* TbYTeSeF2 [No. 62], 300 K: ML-r2SCAN meta-GGA lattice thermal conductivity without isotope scattering 2.40 W/m·K
* a-Se64Ga33Ag3: ML-r²SCAN+rVV10 (remark: a learned potential made the glass) mass density (ρ) 4.79 g/cc
* Mo2ZrIn [P-1]: ML-r²SCAN, quasi-harmonic to first order mean linear thermal expansion coefficient at room temperature from r2SCAN 7.9 10⁻⁶/K
* MnTiO3(0001) [No. 148]: ML-r2SCAN meta-GGA E_vac − E_VBM 4.21 eV
* Sn2O2S [No. 58], O diffusion via vacancies, ion charge: -2, path: the easiest: ML-r²SCAN on a learned potential's paths migration energy ΔEm 0.66 eV
* Be0.6Hf0.4O1.4/indium arsenide stack: ML-r²SCAN with hybrid band edges (remark: a learned potential made the glass; this method failed a lab check) CBO (Be0.6Hf0.4O1.4 relative to InAs) 3.89 eV
* silicon(100)/lanthanum monosulfide interface, with interfacial Pt: ML-r²SCAN with HSE06 band edges (remark: this method failed a lab check) Schottky barrier height for electrons 0.51 eV
* Mg3Rh4Si [No. 139]: ML-r2SCAN meta-GGA modulus of rigidity 88 GPa
* NaCoZrO4 [No. 91]: ML-HSE06 hybrid DFT estimated E_gap 4.02 eV
* P-62m CaAgP(10-10) on R-3m RbErS2(0001): ML-r²SCAN+rVV10 with HSE06 band edges (remark: 4f levels left out) VBO (CaAgP relative to RbErS2) 1.88 eV
* LiSrCuBe [No. 216]: ML-r2SCAN meta-GGA modulus of rigidity 12.6 GPa
* Si4P3S(0 0 1) [No. 139]: ML-r2SCAN meta-GGA surface energy 0.12 J m-2